Surrogate-model predictions

Compound  Space group  System  Method  Remark  Result
beta-Ga2O3  C2/m, No. 12  C_O-Cd_Ga  surrogate HSE06  shallow levels aren't counted  E(2-/-) - E_VBM 4.1 eV
ordered Hf0.5Zr0.5O2  Pc, No. 7  W_Hf-Va_Zr, alloy in an ordered configuration  ML-HSE06  shallow levels aren't counted  E(+/2+) - E_VBM 0.97 eV
HfSiO4  I41/amd, No. 141  Na_Si-Si_Hf  ML-HSE06  shallow levels aren't counted  E(0/+) - E_VBM 1.22 eV
anatase TiO2  I41/amd  Mg on Ti's site next to P on Ti's site  ML-predicted HSE06  shallow levels aren't counted  E(-/+) - E_VBM 1.2 eV
GaN  -  Ag_Ga-C_Ga  ML-HSE06  shallow levels aren't counted  E(-/0) - E_VBM 1.45 eV
alpha-Al2O3  R-3c  Hf on Al's site next to Te on O's site  ML-HSE06  shallow levels aren't counted  E(3+/4+) - E_VBM 0.35 eV
alpha-quartz SiO2  P3221  C on Si's site next to Cu on Si's site  estimated HSE06  shallow levels aren't counted  E(3-/2-) - E_VBM 5.11 eV
ZnO  -  Ga_O-Lu_Zn  surrogate HSE06  shallow levels aren't counted  E(0/2+) - E_VBM 1.27 eV
4H-SiC  P63mc  As on C's site next to F on C's site  ML-estimated HSE06  shallow levels aren't counted  E(+/2+) - E_VBM 2.31 eV
tetragonal rutile SnO2  -  Sr_Sn-Cl_i  ML-estimated HSE06  shallow levels aren't counted  E(-/0) - E_VBM 1.27 eV
rhombohedral LaAlO3  -  F_O-Cu_i  ML-predicted HSE06  shallow levels aren't counted  E(3+/4+) - E_VBM 0.31 eV
alpha-quartz GeO2  P3121, No. 152  N_O-Sc_Ge  estimated HSE06  shallow levels aren't counted  E(0/+) - E_VBM 2.2 eV
Si2N2O  Cmc21  Mg on Si's site next to N on O's site  ML-HSE06  shallow levels aren't counted  E(-/0) - E_VBM 1.95 eV
Si  -  H at an interstitial site next to vanadium at an interstitial site  surrogate HSE06  shallow levels aren't counted  E(0/+) - E_VBM 0.65 eV
2H-WSe2  P63/mmc, No. 194  Be_W-Hf_W  surrogate HSE06  shallow levels aren't counted  E(2-/-) - E_VBM 0.71 eV
cubic Y2O3  Ia-3, No. 206  As_O-La_Y  ML-estimated HSE06  shallow levels aren't counted  E(2-/-) - E_VBM 5.65 eV
monoclinic HfO2  P21/c  interstitial Be next to interstitial K  estimated HSE06  shallow levels aren't counted  E(+/3+) - E_VBM 4.07 eV
romarchite (SnO)  -  Cd_Sn-In_Sn  estimated HSE06  shallow levels aren't counted  E(-/0) - E_VBM 0.12 eV
GaAs  -  Si_Ga-Cl_i  estimated HSE06  shallow levels aren't counted  E(0/2+) - E_VBM 0.37 eV
BN  F-43m  Ba on B's site next to Mg on B's site  ML-estimated HSE06  shallow levels aren't counted  E(+/2+) - E_VBM 0.21 eV
beta-Si3N4  -  La_Si-Li_i  ML-estimated HSE06  shallow levels aren't counted  E(0/+) - E_VBM 0.73 eV
zinc-blende Si0.5Ge0.5  -  Sn_Si-Co_i, alloy in an ordered configuration  estimated HSE06  shallow levels aren't counted  E(0/+) - E_VBM 1 eV
MgO  -  In_Mg-Va_Mg  ML-HSE06  shallow levels aren't counted  E(-/0) - E_VBM 0.74 eV
monoclinic ZrO2  -  Ga_Zr-Fe_i  estimated HSE06  shallow levels aren't counted  E(3-/2-) - E_VBM 5.16 eV